Approximate values from a learned model for known or invented materials (not first-principles results)

Calculations on monolayer MoS2 on Tl(0001) with ML-r2SCAN+rVV10 with HSE06 band edges (remark: this method failed a lab check) yield an electron barrier of 0.22 eV. Calculations on the 1L-Bi$_{2}$Te$_{3}$/Pb(110) interface with ML-r2SCAN+rVV10 with HSE06 band edges (remark: this method failed a lab check) yield an electron barrier of -0.77 eV. With ML-r2SCAN+rVV10 with HSE06 band edges, we obtain for the 1L-BiOCl/TiSe$_{2}$ interface (remark: this method failed a lab check) an electron barrier of 0.79 eV. Calculations on monolayer ZrNCl on IrO2(110) with ML-r2SCAN+rVV10 with HSE06 band edges (remark: this method failed a lab check) yield an electron barrier of 1.24 eV. With ML-r2SCAN+rVV10 with HSE06 band edges, we obtain for the 1L-WSi$_{2}$N$_{4}$/Mo(100) interface (remark: this method failed a lab check) an electron barrier of 0.28 eV. With ML-r2SCAN+rVV10 with HSE06 band edges, we obtain for the 1L-MoSSe (Se side down)/TiSe$_{2}$ interface (remark: this method failed a lab check) an electron barrier of 1.67 eV. Calculations on monolayer PtSe2 on Au(111) with ML-r2SCAN+rVV10 with HSE06 band edges (remark: this method failed a lab check) yield an electron barrier of 0.80 eV. Calculations on the 1L-MoSSe (Se side down)/NiTe$_{2}$ interface with ML-r2SCAN+rVV10 with HSE06 band edges (remark: this method failed a lab check) yield an electron barrier of 0.96 eV. Calculations on monolayer SnS on Ru(0001) with ML-r2SCAN+rVV10 with HSE06 band edges (remark: this method failed a lab check) yield an electron barrier of 0.82 eV. With ML-r2SCAN+rVV10 with HSE06 band edges, we obtain for monolayer Bi2Se3 on Pt3Sn(111) (remark: this method failed a lab check) an electron barrier of -0.54 eV. With ML-r2SCAN+rVV10 with HSE06 band edges, we obtain for the 1L-MoSi$_{2}$N$_{4}$/ZrSiS interface (remark: this method failed a lab check) an electron barrier of 1.26 eV. Calculations on the 1L-SnSe/Cu(110) interface with ML-r2SCAN+rVV10 with HSE06 band edges (remark: this method failed a lab check) yield an electron barrier of 0.56 eV. With ML-r2SCAN+rVV10 with HSE06 band edges, we obtain for the 1L-BiOCl/HfTe$_{2}$ interface (remark: this method failed a lab check) an electron barrier of 0.19 eV. Calculations on the 1L-ZrSe$_{2}$/CuZn(110) interface with ML-r2SCAN+rVV10 with HSE06 band edges (remark: this method failed a lab check) yield an electron barrier of 0.24 eV. Calculations on the 1L-GeS/Pb(110) interface with ML-r2SCAN+rVV10 with HSE06 band edges (remark: this method failed a lab check) yield an electron barrier of 0.84 eV. With ML-r2SCAN+rVV10 with HSE06 band edges, we obtain for the 1L-GeSe/Co(0001) interface (remark: this method failed a lab check) an electron barrier of 0.98 eV. Calculations on monolayer GeS on Ru(0001) with ML-r2SCAN+rVV10 with HSE06 band edges (remark: this method failed a lab check) yield an electron barrier of 0.87 eV. With ML-r2SCAN+rVV10 with HSE06 band edges, we obtain for monolayer WS2 on Ta2Se (remark: this method failed a lab check) an electron barrier of 0.25 eV. With ML-r2SCAN+rVV10 with HSE06 band edges, we obtain for the 1L-ZrS$_{2}$/V(110) interface (remark: this method failed a lab check) an electron barrier of 0.66 eV. With ML-r2SCAN+rVV10 with HSE06 band edges, we obtain for monolayer WSe2 on Au(110) (remark: this method failed a lab check) an electron barrier of 0.72 eV. Calculations on the 1L-WSSe (S side down)/In(001) interface with ML-r2SCAN+rVV10 with HSE06 band edges (remark: this method failed a lab check) yield an electron barrier of 0.36 eV. Calculations on the 1L-SnSe/Pt(110) interface with ML-r2SCAN+rVV10 with HSE06 band edges (remark: this method failed a lab check) yield an electron barrier of 0.68 eV. With ML-r2SCAN+rVV10 with HSE06 band edges, we obtain for the 1L-α-In$_{2}$Se$_{3}$ (tetrahedral In down)/Al(111) interface (remark: this method failed a lab check) an electron barrier of 0.22 eV. With ML-r2SCAN+rVV10 with HSE06 band edges, we obtain for the 1L-BiOI/As(0001) interface (remark: this method failed a lab check) an electron barrier of -0.18 eV.